All values below are estimates from a machine-learned model of what the named method would give, not calculations or measurements. Some random noise has been added.

When the Cr (110)/Si2N2O (010) boundary decorated with a sheet density of 1.4e15 Si atoms per cm² (remark: this method failed its lab check) is treated with surrogate r²SCAN+rVV10, the work of separation (relaxed separated slabs minus the joined interface, per unit area, with the impurity on its preferred side) is 2.18 J/m².
What does surrogate DFT-r2SCAN give for the relaxed work of separation (cost per unit area of detaching the film, with the impurity on the more favourable face) of Pt (111) on VN (001) with 0.64 ML of O between them (remark: not checked against measurements)? 0.2 J/m².
Applied to the Sb (0001)/NiSi (011) boundary decorated with C impurities at 6.0e14 cm⁻² (remark: this method has passed no lab check, and failed one on pairs that react), surrogate r²SCAN+rVV10 gives the work of separation as 0.3 J/m².
The surrogate r²SCAN+rVV10 prediction for the relaxed work of separation (cost per unit area of detaching the film, with the impurity on the more favourable face) of a film of Pt3Sn (111) on AlF3 (01-12) with an amount of B equivalent to 0.80 ML at the interface (remark: this method failed a lab check: a work of adhesion's change between two substrates) is 0.29 J/m².
Entry for the Nb (110)/Zr-terminated CaZrO3 (010) stack with S at 0.81 monolayer coverage between the layers (remark: not checked against measurements): surrogate DFT-r2SCAN work of separation (relaxed, with the impurity staying on whichever surface gives the lower energy) = 0.3 J/m².
The surrogate DFT-r2SCAN value of the separation energy per unit area (after relaxation, impurity kept on the side that minimizes the energy) for CoAl (110) on Ta-terminated tungsten carbide-type TaN (10-11) with N impurities at 7.8e14 cm⁻² between them (remark: not checked against measurements) is 3.0 J/m².
The value we adopt for the surrogate r²SCAN+rVV10 separation energy per unit area (after relaxation, impurity kept on the side that minimizes the energy) of the Bi (0001)/BiOCl (001) stack with a sheet density of 9.1e14 H atoms per cm² between the layers (remark: this method failed a lab check: a work of adhesion's change between two substrates) is about 0.3 J/m².
We report the surrogate DFT-r2SCAN work of separation after relaxation for Rh (111) bonded to α-cristobalite-type SiO2 (111) with C at a coverage of 1/3 ML in between (remark: not checked against measurements) as about 0.34 J/m².
Density functional theory with surrogate r²SCAN+rVV10 puts the relaxed work of separation for a film of Cu (111) on ZrC (001) with B impurities at 1.4e15 cm⁻² at the interface (remark: this method has passed no lab check, and failed one on pairs that react) at about 3.5 J/m².
